Rough figures, taken from calculations and perturbed at random

Crystal & Symmetry & System & Functional & Remark & Result \\
\hline
3C-SiC & - & substitutional Al on the Si sublattice next to C replacing a Si atom & approximate HSE06 & Al_Si(0) may not be converged & pair binding energy (Al_Si(0) + C_Si(0) + h⁺ → Al_Si–C_Si(+1)) 0.24 eV \\
bixbyite In2O3 & - & nearest-neighbour configuration of a single Ga atom replacing In and the Al-on-In substitution & approximate HSE06 & - & energy lowering upon pairing, Al_In(+1) + Ga_In(0) → Al_In–Ga_In(+1) 0 eV \\
polar orthorhombic HfO2 & - & single Ti atom replacing Hf immediately neighbouring the N_O substitutional defect & approximate HSE06 & - & energy of the -2/-3 transition above the valence band top 5.71 eV \\
Al2O3 & - & mobile interstitial P, q = -1, θ-phase & approximate HSE06 & The lowest form's or the saddle's largest moves, in the smaller cell and then in HSE06, add up to over 0.8 Å, so HSE06's value is less sure & migration enthalpy (along [0 1 0]) 0.77 eV \\
hexagonal GaN & - & manganese at a gallium site paired with a hydrogen atom at an interstitial site & approximate HSE06 & at or just beyond a band edge in HSE06 & transition level for 0/-1 relative to the VBM 2.88 eV \\
monoclinic ZrO2 & P21/c & complex of La occupying one Zr site and substitutional N on the O site at nearest-neighbour separation & approximate HSE06 & - & transition level above valence band (+1/0) 2.42 eV \\
diamond cubic Si & - & Zn on Si's site next to interstitial C & approximate HSE06 & Zn_Si–C_i(0) can rearrange into a lower defect; Zn_Si–C_i(0) has rearranged away from the named sites; the host may rearrange around Zn_Si–C_i(0); Zn_Si–C_i can rearrange into a lower defect & binding energy (Fermi level at mid-gap) 1.52 eV \\
HfZrO4 & Pc & O vacancy and an empty Zr lattice site on neighbouring sites, an ordered alloy & approximate HSE06 & the host may rearrange around v_O–v_Zr(0); v_Zr(0) can rearrange into a lower defect; the host may rearrange around v_Zr(0); v_Zr can rearrange into a lower defect & binding energy for all-neutral constituents 6.03 eV \\
monoclinic Ga2O3 & - & complex of Sn at a Ga site and an extra, interstitial H atom & approximate HSE06 & - & charge-neutral pair binding energy 0.32 eV \\
α-quartz SiO2 & - & Mg_Si-Li_i complex & approximate HSE06 & - & binding energy of the 0 complex 1.74 eV \\
garnet Y3Al5O12 & - & interstitial As atom in the -1 charge state & approximate r2SCAN & In r2SCAN a form with the displaced host atom further from the guest, or the host further rearranged, lies up to 0.4 eV below the lowest compact form; The lowest form's or the saddle's largest moves, in the smaller cell and then in HSE06, add up to over 0.8 Å, so HSE06's value is less sure & migration barrier (in all three dimensions) 0.48 eV \\
cuprite Cu2O & - & H_i interstitial beside sodium substituting for copper & approximate HSE06 & Na_Cu–H_i(-1) is lower with its parts further apart & 0/-1 level relative to the VBM 1.65 eV \\
wurtzite ZnO & P63mc & Ag on Zn's site next to S on O's site & approximate HSE06 & - & transition level above valence band (0/-1) 1.51 eV \\
cubic Y2O3 & Ia-3 & N_O-H_i pair & approximate HSE06 & - & binding energy associated with N_O(+3) + H_i(+1) → N_O–H_i(+4) -0.65 eV \\
hafnon, HfSiO4 & - & first-neighbour pair formed by the P-on-Si substitution and Al on the Si sublattice & approximate HSE06 & - & binding energy when E_F lies at mid-gap 0.19 eV \\
wurtzite AlN & - & O_N-V_Al complex & approximate HSE06 & v_Al can rearrange into a lower defect & binding energy of the -2 complex 2.62 eV \\
rutile TiO2 & - & Al on Ti's site next to Ga on Ti's site & approximate HSE06 & sensitive to the host's soft mode & binding energy (Fermi level at mid-gap) 0 eV \\
CaF2 & Fm-3m & La on Ca's site & approximate HSE06 & the host may rearrange around La_Ca(-1); the host may rearrange around La_Ca(-2); some electrons of La_Ca(-2) may be the host's own; a lower state of La_Ca(-2) may be missing & transition level below conduction band (-1/-2) -0.2 eV \\